Na2SeF6 (C2/m, monoclinic) by ML-DFT (r2SCAN) => hole effective mass 5.1 m0
ScHfTa3 (R-3, rhombohedral) by ML-r2SCAN+U+rVV10 => predicted electronic band gap 0.00 eV
a-Ho0.6In0.4O1.5 on a SiGe3 substrate by ML-r2SCAN with hybrid band edges (remark: a learned potential made the glass; this method failed a lab check; 4f levels left out) => electron barrier height 0.69 eV
NiAl (110) coating on LiYF4 (112) by ML-r2SCAN+rVV10 (remark: this method failed a lab check) => reversible work per unit area to separate the interface into two free surfaces 0.47 J/m2
Cr2SO7 (Pmn21, orthorhombic) by ML-r2SCAN+D4 => static relative permittivity 8.7
MoSi/a-ZrO2 gate stack, interfacial oxygen 4.5 nm⁻² by ML-DFT (r2SCAN) (remark: a learned potential made the glass) => rigid work of separation 2.87 J/m2
MgSc2O4 (C2/c, monoclinic) by ML-r2SCAN+U and HSE06 => ε_inf 3.62
Ag16Hg7CuSn8Se8S24 (Cm, monoclinic) by ML-r2SCAN+rVV10 => modulus of elasticity in shear 11.4 GPa
Cd2GeSiP4 (I-4, tetragonal), sulfur dopant on a silicon site by ML-DD-RSH-CAM (remark: further charges may be stable) => (0/-1) level relative to the valence band maximum 1.76 eV
TiCoGe (Pnma) by ML-r2SCAN, quasi-harmonic to first order => αV/3 at 300 K (r2SCAN) 9.6 10⁻⁶/K
Sb on diamond(111) by ML-DFT (r2SCAN) => interfacial energy γ 3.44 J/m2
Tl2ZrTa2WO11 (Pm, monoclinic) by an ML model of an optimally tuned hybrid with spin-orbit coupling => predicted electronic band gap 3.02 eV